## FeCuRa2O3S (P4/nmm, tetragonal)
ML-DFT-r2SCAN results
minimum lattice thermal conductivity: 0.783 W/(m K)

## Pt6ScMg (P2/m, monoclinic)
ML-DFT-r2SCAN results
remark: probably metallic, and in good metals electrons carry most of the heat
minimum lattice thermal conductivity: 0.809 W/(m K)

## HfGaCu2Te4 (I-42m, tetragonal)
ML-DFT-r2SCAN results
remark: probably metallic, and in good metals electrons carry most of the heat
minimum lattice thermal conductivity: 0.364 W/(m K)

## Al2CuRh2RuCd2 (Cmm2, orthorhombic)
ML-DFT-r2SCAN results
remark: probably metallic, and in good metals electrons carry most of the heat
minimum lattice thermal conductivity: 1.01 W/(m K)

## RuCu2O3 (Pnna, orthorhombic)
ML-DFT-r2SCAN results
minimum lattice thermal conductivity: 1.05 W/(m K)

## Au2Pt3Ba (P6/mmm, hexagonal)
ML-DFT-r2SCAN results
remark: probably metallic, and in good metals electrons carry most of the heat
minimum lattice thermal conductivity: 0.562 W/(m K)

## Pd4La3Ca2 (P21/c, monoclinic)
ML-DFT-r2SCAN results
remark: probably metallic, and in good metals electrons carry most of the heat
minimum lattice thermal conductivity: 0.423 W/(m K)

## Cr4Sm2O9 (P-3c1, trigonal)
ML-r²SCAN+U results
minimum lattice thermal conductivity: 1.60 W/(m K)

## CuZr4La8SiP10 (P4/mmm, tetragonal)
ML-r²SCAN+rVV10 results
remark: probably metallic, and in good metals electrons carry most of the heat
minimum lattice thermal conductivity: 0.755 W/(m K)

## URhSn (P-62m)
ML-DFT-r2SCAN results
remark: probably metallic, and in good metals electrons carry most of the heat
minimum lattice thermal conductivity: 0.577 W/(m K)

## VBi2In (Fm-3m)
ML-DFT-r2SCAN results
remark: probably metallic, and in good metals electrons carry most of the heat
minimum lattice thermal conductivity: 0.362 W/(m K)

## MgWRh2 (P-4n2)
ML-DFT-r2SCAN results
remark: probably metallic, and in good metals electrons carry most of the heat
minimum lattice thermal conductivity: 0.99 W/(m K)

## FeCu5Te8Pt4Rh (C2/m, monoclinic)
ML-DFT-r2SCAN results
remark: probably metallic, and in good metals electrons carry most of the heat
minimum lattice thermal conductivity: 0.537 W/(m K)

## FeCr3Th6Er2O12 (Pmm2, orthorhombic)
ML-DFT-r2SCAN results
remark: probably metallic, and in good metals electrons carry most of the heat
minimum lattice thermal conductivity: 0.95 W/(m K)

## In2Ca5O2 (C2/m, monoclinic)
ML-r²SCAN+rVV10 results
remark: probably metallic, and in good metals electrons carry most of the heat
minimum lattice thermal conductivity: 0.681 W/(m K)

## Zr2BiSb2 (P4/mbm)
ML-DFT-r2SCAN results
remark: probably metallic, and in good metals electrons carry most of the heat
minimum lattice thermal conductivity: 0.559 W/(m K)

## TiNi2S4 (P-1, triclinic)
ML-DFT-r2SCAN results
remark: probably metallic, and in good metals electrons carry most of the heat
minimum lattice thermal conductivity: 1.00 W/(m K)

## AlZn6Mn2 (Fmmm, orthorhombic)
ML-DFT-r2SCAN results
remark: probably metallic, and in good metals electrons carry most of the heat
minimum lattice thermal conductivity: 0.96 W/(m K)

## BaDySiTe2AuS3 (Cc, monoclinic)
ML-r²SCAN+rVV10 results
minimum lattice thermal conductivity: 0.390 W/(m K)

## Al3Sc5Si (P63/mcm, hexagonal)
ML-DFT-r2SCAN results
remark: probably metallic, and in good metals electrons carry most of the heat
minimum lattice thermal conductivity: 1.15 W/(m K)

## Al6PtLa (P-4m2, tetragonal)
ML-DFT-r2SCAN results
remark: probably metallic, and in good metals electrons carry most of the heat
minimum lattice thermal conductivity: 0.91 W/(m K)

## Hf2TlVFeAu5 (R-3m)
ML-DFT-r2SCAN results
remark: probably metallic, and in good metals electrons carry most of the heat
minimum lattice thermal conductivity: 0.481 W/(m K)

## Ba3VN3 (Cmcm)
ML-DFT-r2SCAN results
minimum lattice thermal conductivity: 0.586 W/(m K)

## MgTi3Cu2 (P4mm)
ML-DFT-r2SCAN results
remark: probably metallic, and in good metals electrons carry most of the heat
minimum lattice thermal conductivity: 1.07 W/(m K)